Properties predicted by machine learning for real and hypothetical materials.

Calculations on the YSe/AlGaAs₂ (110) interface with ML-r²SCAN yield an interface energy E_int of 0.1 J/m².

With ML-r²SCAN, we obtain for the PtBi₂/β-Ga₂O₃ (100) interface an interface energy E_int of 1.2 J/m².

Calculations on Nb3Ga2 on CdS(000-1) with ML-r²SCAN yield an interface energy E_int of 0.2 J/m².

With ML-r²SCAN, we obtain for TiPdGe on CdSe(0001) an interface energy E_int of 0.3 J/m².

Calculations on PdH on AlN(000-1) with ML-r²SCAN yield an interface energy E_int of 0.9 J/m².

Calculations on the LaPt₂/Ga₂AsP (001) interface with ML-r²SCAN yield an interface energy E_int of 0.1 J/m².

Calculations on the LaS/AlN (0001̄) interface with ML-r²SCAN yield an interface energy E_int of 1.8 J/m².

With ML-r²SCAN, we obtain for the Ca₂N/GaN (0001̄) interface an interface energy E_int of 0.9 J/m².

With ML-r²SCAN, we obtain for the HfGe/SiGe (001) interface an interface energy E_int of 1.3 J/m².

With ML-r²SCAN, we obtain for the ZrRh₃/AlGaN₂ (101̄0) interface an interface energy E_int of 1.4 J/m².

Calculations on the PtSn₄/Ga₂AsSb (001) interface with ML-r²SCAN yield an interface energy E_int of 0.5 J/m².

With ML-r²SCAN, we obtain for the Nb₃Ga/ZnO (0001̄) interface an interface energy E_int of -1.5 J/m².

With ML-r²SCAN, we obtain for WB2 on GaSb(001) an interface energy E_int of 1.7 J/m².

With ML-r²SCAN, we obtain for the Mo/InAlP₂ (001) interface an interface energy E_int of 0.8 J/m².

With ML-r²SCAN, we obtain for the ZrRu₂/In₂AsP (001) interface an interface energy E_int of 0.1 J/m².

Calculations on the Zr₂Cu/O-terminated diamond (001) interface with ML-r²SCAN yield an interface energy E_int of -5.8 J/m².

With ML-r²SCAN, we obtain for the NbCr₂/InAlAs₂ (110) interface an interface energy E_int of 0.8 J/m².

Calculations on NbCr2 on N-terminated diamond(001) with ML-r²SCAN yield an interface energy E_int of 2.2 J/m².

With ML-r²SCAN, we obtain for the VRh/c-BN (110) interface an interface energy E_int of 3.4 J/m².

With ML-r²SCAN, we obtain for the Gd₃Si₅/AlP (110) interface an interface energy E_int of 0.2 J/m².

Calculations on the TaRu/α-Ga₂O₃ (0001) interface with ML-r²SCAN yield an interface energy E_int of -0.4 J/m².

Calculations on the V₃Ir/AlSb (110) interface with ML-r²SCAN yield an interface energy E_int of 1.1 J/m².

With ML-r²SCAN, we obtain for the Ti₅Si₃/β-Ga₂O₃ (2̄01) interface an interface energy E_int of -2.2 J/m².

With ML-r²SCAN, we obtain for the Hf₅Sn₃/AlGaN₂ (0001) interface an interface energy E_int of 0.4 J/m².